Estimates, from a fitted model

For each compound: ML-estimated band gap [eV]; ML-estimated atomic volume [Å³]; ML-estimated point of fusion [K]; ML-estimated compression modulus [GPa]; ML-estimated formation enthalpy [eV/atom]
KSrCl3, 7.45 30.9 987 23 -2.6
B2O12Pb6Se, 3.06 15.88 1027 44 -1.5
Cu2GeSSe2, 1.15 20.6 974 70 -0.32
Tl2Ag2SnS4, 1.89 24.7 843 27 -0.35
Y2Sb4Te9, 0.40 32.0 1091 37 -0.59
Cs2SnI5.8Cl0.2, 1.30 44.0 721 10 -1.1
ZnAgSbS4, 1.86 22.7 881 33 -0.42
Na2SnBr3Cl3, 3.00 29.4 596 13 -1.4